Surrogate-model predictions

Within estimated r²SCAN+rVV10, B2 LiTl(100) grown on hexagonal aluminum nitride (10-10) (remark: this method failed a lab check: work of separation) is found to have a separation work of 1.6 J m-2. Within estimated r²SCAN+rVV10, orthorhombic Zr3AlN(001) grown on orthorhombic strontium zirconate (001) (remark: this method failed a lab check: work of separation) is found to have a separation work of 2 J m-2. CsCl-type VTc(110) grown on cubic SnF3(110) was studied in estimated r²SCAN+rVV10 (remark: this method failed a lab check: work of separation), where its separation work equals 2.13 J m-2. Within estimated r²SCAN+rVV10, monoclinic CuAl(10-1) grown on tetragonal AgLaOS(001) (remark: this method failed a lab check: work of separation) is found to have a separation work of 2.11 J m-2. Within estimated r²SCAN+rVV10, cubic indium phosphide (110) grown on trigonal boron oxide (01-11) is found to have a separation work of 0.23 J m-2. tetragonal tantalum phosphide (103) grown on orthorhombic dicalcium germanide (001) was studied in estimated r²SCAN+rVV10 (remark: this method failed a lab check: work of separation), where its separation work equals 1.84 J m-2. trigonal magnesium iodide (0001) grown on cubic rubidium hexachloroplumbate (111) was studied in estimated r²SCAN+rVV10, where its separation work equals 0.21 J m-2. Within estimated r²SCAN+rVV10, face-centered cubic gold(100) grown on bixbyite thulium oxide (110) (remark: this method failed a lab check: work of separation) is found to have a separation work of 1.07 J m-2. trigonal discandium carbide (0001) grown on hexagonal nickel arsenide (10-10) was studied in estimated r²SCAN+rVV10, where its separation work equals 3.23 J m-2. Within estimated r²SCAN+rVV10, hexagonal Ta2AlC(0001) grown on hexagonal gallium nitride (11-20) (remark: this method failed a lab check: work of separation) is found to have a separation work of 3.37 J m-2. Within estimated r²SCAN+rVV10, Pmmn RuB2(001) on Pnma Ru2Si(001) is found to have a separation work of 4.32 J m-2. Within estimated r²SCAN+rVV10, P42/mnm MoO2(100) on P6/mmm YSi2(10-10) is found to have a separation work of 1.87 J m-2. orthorhombic Pd2B(101) grown on fcc copper(110) was studied in estimated r²SCAN+rVV10, where its separation work equals 3.1 J m-2. cubic Ta3Al2C(100) grown on cubic sodium fluoride (100) was studied in estimated r²SCAN+rVV10 (remark: this method failed a lab check: work of separation), where its separation work equals 0.98 J m-2. Fm-3m Pd(100) on Pnma Sb2S3(101) was studied in estimated r²SCAN+rVV10 (remark: this method failed a lab check: work of separation), where its separation work equals 2.39 J m-2. Within estimated r²SCAN+rVV10, orthorhombic palladium monosilicide (011) grown on tetragonal lanthanum oxyfluoride (101) (remark: this method failed a lab check: work of separation) is found to have a separation work of 1.1 J m-2. Within estimated r²SCAN+rVV10, the vanadium(110)/lithium metasilicate (100) interface (remark: this method failed a lab check: a work of adhesion's change between two substrates) is found to have an ideal work of separation (W_sep) of 0.89 J m-2. R-3c CaCO3(10-11) on Cmcm CsCuO(010) was studied in estimated r²SCAN+rVV10, where its separation work equals 0.83 J m-2. the platinum(001)/cobalt disilicide (111) interface was studied in estimated r²SCAN+rVV10 (remark: this method has passed no lab check, and failed one on pairs that react), where its ideal work of separation (W_sep) equals 4.58 J m-2. face-centered cubic gold(100) grown on tetragonal barium ditelluride (100) was studied in estimated r²SCAN+rVV10 (remark: this method failed a lab check: work of separation), where its separation work equals 1.24 J m-2. Within estimated r²SCAN+rVV10, cubic hafnium nitride (100) grown on tetragonal germanium dioxide (100) (remark: this method failed a lab check: work of separation) is found to have a separation work of 3.06 J m-2. Within estimated r²SCAN+rVV10, Pm-3m HfIr3(100) on Pmmn RuB2(001) is found to have a separation work of 4.94 J m-2. Within estimated r²SCAN+rVV10, hexagonal tantalum diboride (0001) grown on rhombohedral RbYS2(0001) (remark: this method failed a lab check: work of separation) is found to have a separation work of 0.42 J m-2. Within estimated r²SCAN+rVV10, cubic cobalt disilicide (111) grown on tetragonal tantalum dioxide (100) is found to have a separation work of 1.32 J m-2. I4/mcm W5Si3(110) on Cmcm TiSi2(010) was studied in estimated r²SCAN+rVV10, where its separation work equals 4.11 J m-2. C49 zirconium disilicide (021) grown on rhombohedral Ca2PI(10-14) was studied in estimated r²SCAN+rVV10 (remark: this method failed a lab check: work of separation), where its separation work equals 0.76 J m-2. Within estimated r²SCAN+rVV10, monoclinic Cu6Sn5(100) grown on NaCl-type potassium iodide (110) (remark: this method failed a lab check: work of separation) is found to have a separation work of 0.48 J m-2. R-3m MoB2(10-11) on P63/mmc Mo2GaC(0001) was studied in estimated r²SCAN+rVV10, where its separation work equals 5.84 J m-2. Within estimated r²SCAN+rVV10, the lead(111)/titanium carbide (001) interface (remark: this method has passed no lab check, and failed one on pairs that react) is found to have an ideal work of separation (W_sep) of 1.12 J m-2. B3 beryllium telluride (110) grown on orthorhombic perovskite neodymium scandate (100) was studied in estimated r²SCAN+rVV10, where its separation work equals 1.69 J m-2. Within estimated r²SCAN+rVV10, rhombohedral trinickel diselenide (10-11) grown on orthorhombic Sr2PdO3(001) (remark: this method failed a lab check: work of separation) is found to have a separation work of 0.51 J m-2. Within estimated r²SCAN+rVV10, cubic scandium dodecaboride (111) grown on rhombohedral calcium hexafluoroplatinate (11-20) (remark: this method failed a lab check: work of separation) is found to have a separation work of 2.5 J m-2.